Machine-learning estimates, not calculations

estimated hybrid DFT (HSE06) run on monoclinic HfO2 in P21/c, S on O's site next to Y on Hf's site finished: complex binding energy ((S_O–Y_Hf)^{•••} from S_O^{••••} + Y_Hf′, positive = bound) = 1.22 eV